At the ML-r2SCAN+rVV10 level, amorphous Al45Si23Cs20Ca12 oxide (remark: a learned potential made the glass) shows a mass density of 3.04 g/cm^3.
At the ML-PBEsol level, Cu₁₂Y₄Ba₈O₂₇ [No. 12] shows a predicted band gap of 0.00 eV.
At the ML-r2SCAN level, ZnSrP₁₄ [No. 111] shows a formation enthalpy of -0.23 eV/atom.
At the ML-r2SCAN level, a-Se₄₀Si₃₃Ge₂₇ (remark: a learned potential made the glass) shows a total dielectric constant (electronic + ionic) of 12.4.
At the ML-r2SCAN level, the Co₈FeY₃Si₆(001) surface [No. 12] shows a work function φ of 3.21 eV.
According to ML-r2SCAN, the Ga₂Ho₂Ge₃(001) surface [No. 12] has a work function φ of 4.37 eV.
At the ML-r2SCAN level, Pt3Rh2 [R-3m] shows a bulk modulus B of 272 GPa.
At the ML-r2SCAN with HSE06's shift level, a-SnO₂-TiO₂-WO₃ (27 mol% TiO₂ and 20 mol% WO₃, balance SnO₂) (remark: a learned potential made the glass; this method failed a lab check) shows a predicted Tauc optical gap of 3.73 eV.
According to ML-HSE06+SOC, Si0.78125Ge0.21875/MgS on Si0.25Ge0.75(001) (remark: this method failed a lab check) has a VBM of the first layer relative to the second layer of 2.30 eV.
At the ML-r2SCAN level, the (Ca_Rh + Rh_Ca) defect complex in RhCa [No. 221] (charge: 0) shows a swap energy ΔE_swap for two nearby atoms of 2.32 eV.
According to ML-r2SCAN, GaN(0001) covered by PdPb₂ has an interfacial energy of 1.52 J/m².
At the ML-r2SCAN+rVV10 with HSE06 band edges level, chalcopyrite CuInTe₂(001) covered by rhombohedral AlF₃(0001) shows a VBM of the film relative to the substrate of -6.72 eV.
According to ML-DD-RSH-CAM, Li_Ca in AlCa₃N₃ [No. 14] (remark: further charges may be stable) has an acceptor ionization energy (0/-1) of 0.89 eV.
At the ML-r2SCAN+rVV10 level, an Y(0001)/SnO₂(100) (rutile structure) stack (remark: this method failed a lab check) shows a work of separation W_sep of 4.82 J/m².
At the ML-r2SCAN+rVV10 level, ZnLiKSe₂ [No. 119] shows an electron effective mass m* of 0.228 m_e.
According to ML-r2SCAN+rVV10 with HSE06 band edges, Im-3m Ta(110) on Pnma Rb2ZnCl4(001) (remark: this method failed a lab check) has an n-type barrier height of 1.11 eV.
At the ML-r2SCAN+rVV10 level, a-Ge₀.₈₂Ti₀.₀₉Zr₀.₀₉O₂ (remark: a learned potential made the glass) shows a mass density of 3.76 g/cm^3.
According to ML-r2SCAN, Pd₁₁Bi₆Zr₃ [No. 146] has a predicted band gap of 0.00 eV.
At the ML-r2SCAN+rVV10 with HSE06 band edges level, La_K in CrLiK₂As₂ [No. 72] (under the most favorable growth conditions for the defect) (remark: further charges may be stable) shows an E_form (E_F at midgap) of 1.16 eV.
According to ML-r2SCAN, Zr2Ir2Ag [P4/mbm] has a formation enthalpy of -0.67 eV/atom.
According to ML-r2SCAN, AlAu₃Hf [No. 221] has a plasma frequency of 4.78 eV.
At the ML-r2SCAN+rVV10 level, BiLaNa₂S₄ [No. 10] (at T = 300 K) shows an isotopically pure lattice thermal conductivity of 1.83 W/(m K).
At the ML-r2SCAN level, Rh3Os on amorphous SiO2 (remark: a learned potential made the glass; this method failed a lab check) shows an effective work function (EWF) of 4.56 eV.
At the ML-HSE06 level, V_K in Sr₆K₂Si₄O₁₅ [No. 13] (remark: further charges may be stable) shows an acceptor ionization energy (0/-1) of 0.77 eV.
According to ML-r2SCAN+U, FeCu₂KAs₂O₉ [No. 51] has a bulk modulus B of 82 GPa.
At the ML-r2SCAN+rVV10 level, monolayer HfSe2 on TaC(100) shows a work per unit area to rigidly separate the interface of 0.92 J/m².
According to ML-r2SCAN, Ag₂Sr [No. 74] has a bulk modulus B of 46.2 GPa.
According to ML-r2SCAN+rVV10, K4Ba2Yb3Mg3As6 [P21/c] has a κ_L (avg., isotopically pure, 300 K, r2SCAN-BTE) of 1.12 W/(m K).
According to ML-r2SCAN, TaLa₂S₆ [No. 14] has a predicted band gap of 0.00 eV.
At the ML-r2SCAN level, Cu₂V₂La₆S₇ [No. 123] shows a formation enthalpy of -1.78 eV/atom.
According to ML-r2SCAN, Ag₃TlP₂ [No. 71] has a shear elastic modulus of 16.6 GPa.
According to ML-r2SCAN+rVV10, the RbAgS₂O₈(001) surface [No. 2] has a surface energy of 0.27 J/m².